Estimates for ideal, clean interfaces

compound & method & remark & work of separation [J/m²] \\
\hline
Si$_2$N$_2$O (110) covered by Be (0001) & ML-estimated r²SCAN+rVV10 & this method failed its lab check & 1.62 \\
P6/mmm AlB$_2$ (0001)/P$\bar{3}$m1 AgScSe$_2$ (0001) junction & ML-estimated r²SCAN+rVV10 & this method failed a lab check: work of separation & 1.36 \\
Fm-3m TaC(100) on Pm-3m NbRh3(110) & ML-estimated r²SCAN+rVV10 & - & 3.36 \\
ZnF$_2$ (100) covered by Au (001) & ML-estimated r²SCAN+rVV10 & this method has passed no lab check, and failed one on pairs that react & 0.42 \\
P$\bar{3}$m1 TiS$_2$ (0001)/Pnma SnS (100) junction & ML-estimated r²SCAN+rVV10 & - & 0.49 \\
I4/mmm La$_2$BiO$_2$ (103)/Pm$\bar{3}$m TlBr (110) junction & ML-estimated r²SCAN+rVV10 & this method failed a lab check: work of separation & 0.65 \\
Im$\bar{3}$m Na (100)/P6/mmm BaAg$_5$ (0001) junction & ML-estimated r²SCAN+rVV10 & - & 1.14 \\
P4/mmm NbIr (101)/P6$_3$/mmc TaS$_2$ (0001) junction & ML-estimated r²SCAN+rVV10 & - & 2.64 \\
copper germanium sulfide (010)/copper zinc germanium sulfide (110) interface & ML-estimated r²SCAN+rVV10 & - & 0.83 \\
C2/m Nb$_2$Se (001)/I$\bar{4}$2m Zr$_3$GeO$_8$ (001) junction & ML-estimated r²SCAN+rVV10 & this method failed a lab check: work of separation & 1.11 \\
Im$\bar{3}$m Fe (111)/P6$_3$/mmc Ta$_2$GaC (0001) junction & ML-estimated r²SCAN+rVV10 & - & 4.58 \\
Im-3m W(110) on Pnma SrCO3(100) & ML-estimated r²SCAN+rVV10 & this method failed a lab check: work of separation & 1.02 \\
Fm$\bar{3}$m Pt (111)/Fm$\bar{3}$m RbI (100) junction & ML-estimated r²SCAN+rVV10 & this method failed a lab check: work of separation & 0.68 \\
indium bismuthide (001)/thallium hexachloroplatinate (111) interface & ML-estimated r²SCAN+rVV10 & this method failed a lab check: work of separation & 0.31 \\
Fm-3m ZrC(100) on Cmcm Fe3Al2Si4(021) & ML-estimated r²SCAN+rVV10 & - & 2.58 \\
I4/m Ti$_4$O$_5$ (001)/Fm$\bar{3}$m TiN (100) junction & ML-estimated r²SCAN+rVV10 & - & 3.32 \\
C2/m TaTe2(20-1) on P-3m1 PtS2(0001) & ML-estimated r²SCAN+rVV10 & this method failed a lab check: work of separation & 0.36 \\
N-terminated Ta$_2$N (0001) covered by Ni (001) & ML-estimated r²SCAN+rVV10 & this method has passed no lab check, and failed one on pairs that react & 3.25 \\
Pm$\bar{3}$m SrHg (110)/P$\bar{6}$m2 LiPd (0001) junction & ML-estimated r²SCAN+rVV10 & - & 2.4 \\
P6/mmm MgB$_2$ (0001)/Pnma Ru$_4$Si$_3$ (001) junction & ML-estimated r²SCAN+rVV10 & - & 4.38 \\
CoSi$_2$ (110) covered by Ag (111) & ML-estimated r²SCAN+rVV10 & this method has passed no lab check, and failed one on pairs that react & 2.3 \\
P4/nmm PaAs$_2$ (001)/Pm$\bar{3}$m NiAl (110) junction & ML-estimated r²SCAN+rVV10 & - & 1.8 \\
P6$_3$/mmc AuSn (0001)/R$\bar{3}$m Sr$_3$V$_2$O$_8$ (0001) junction & ML-estimated r²SCAN+rVV10 & this method failed a lab check: work of separation & 0.66 \\
Fm$\bar{3}$m Pb (111)/P6$_3$/mmc PtSn (10$\bar{1}$0) junction & ML-estimated r²SCAN+rVV10 & - & 1.39 \\